Predictions of a model fitted to DFT.

- Sc13Si6In (space group R-3m): ML-r2SCAN meta-GGA formation energy -0.65 eV/atom
- non-crystalline Se0.63S0.32As0.05: ML-r2SCAN+rVV10 (remark: a learned potential made the glass) E_form 0.10 eV/atom
- amorphous SiO2/HfO2 stack with an oxide layer whose cations are 50% barium and 50% radium: ML-r2SCAN meta-GGA (remark: a learned potential made the glass; this method failed a lab check; the HfO2 is largely crystalline) threshold-voltage change (ΔVTH) -1.271 V
- La2Ba3Sb4 (space group Pnma), Se atom occupying a Sb lattice site: ML-HSE06 hybrid DFT (remark: further charges may be stable) transition level ε(+1/0) measured from the VBM 0.69 eV
- CoBi6O12 (space group P-1): ML-r2SCAN meta-GGA clamped-ion dielectric permittivity ε(∞) 9.1
- K in contact with O-terminated diamond(001): ML-r2SCAN meta-GGA interfacial energy -2.75 J m⁻²
- non-crystalline silicon tantalum scandium oxynitride (Si0.75Ta0.17Sc0.08O1.538N0.338): an ML model of a learned potential ρ_mass 3.41 g/cc
- Sc2FeO4 (space group P21/m), neutral vacant O site, O-rich: ML-r2SCAN meta-GGA E_form 5.74 eV